Estimates, from a fitted model

For each compound: ML-estimated bandgap [electron volts]; ML-estimated thermal conductivity [W/(m K)]
P2S10Y2Zr | 2.45, 1.52
In<sub>0.25</sub>Rh<sub>0.75</sub>GaCuS<sub>3.5</sub> | 1.44, 2.00
NbO<sub>9</sub>Pr<sub>2</sub>ScSr<sub>2</sub> | 3.94, 1.29
Cl<sub>4</sub>CsIn | 4.91, 0.76
CuAl0.12Ga0.88Te2 | 1.36, 4.47
PrAs3Ga2O12 | 4.47, 3.37
PH<sub>7</sub>PdC<sub>2</sub>O<sub>8</sub> | 3.72, 1.58
K<sub>0.04</sub>Rb<sub>2.96</sub>Li<sub>4</sub>B<sub>7</sub>O<sub>14</sub> | 6.52, 1.93
Rb3Ta2BiS11 | 1.82, 0.64
CsMnN<sub>3</sub>Sn<sub>3</sub> | 0.90, 2.59
MgSiSr | 0.57, 2.72
CdRb<sub>2</sub>Se<sub>4</sub>Sn | 2.25, 0.73
Ba<sub>2</sub>Cu<sub>3</sub>NaO<sub>5</sub> | 1.02, 2.05
Co<sub>0.37</sub>Ni<sub>0.63</sub>TiO<sub>3</sub> | 2.27, 3.50
Ru0.97Au0.03P4 | 0.44, 13.3
Ca10Si16(B2O17)3 | 7.82, 2.61
Nb<sub>2</sub>Ca<sub>1.9</sub>Sr<sub>0.1</sub>O<sub>7</sub> | 3.90, 1.41
CaTiGe2Se7 | 1.24, 0.65
Cu<sub>2</sub>MnGe<sub>0.96</sub>Si<sub>0.04</sub>S<sub>4</sub> | 2.25, 2.06
Ag<sub>2</sub>Se<sub>8</sub>Si<sub>2</sub>Sr<sub>3</sub> | 2.42, 0.54
CuGeS | 1.36, 1.58
BiHgPS | 0.86, 1.71
CuEuGaSe<sub>3</sub> | 2.00, 1.22
Ca<sub>5</sub>Cs<sub>3</sub>F<sub>21</sub>Zr<sub>2</sub> | 9.13, 1.50
Ga<sub>1.65</sub>Cu<sub>0.29</sub>S<sub>2.71</sub> | 2.56, 3.35
Cu2Zn0.3Cd0.7SnS4 | 1.38, 2.92
MoO<sub>16</sub>Sr<sub>3</sub>Te<sub>2</sub>Zr<sub>3</sub> | 3.41, 1.29
cubic In<sub>1.94</sub>Sn<sub>0.06</sub>O<sub>3</sub> (Ia-3) | 3.43, 9.1
O<sub>8</sub>SeSrV<sub>2</sub> | 2.44, 1.73
CaF<sub>3</sub>Na | 10.81, 3.66
KCaPO4 | 7.66, 2.42
Bi<sub>2</sub>P<sub>4</sub>Se<sub>16</sub>Sr<sub>3</sub> | 1.68, 0.66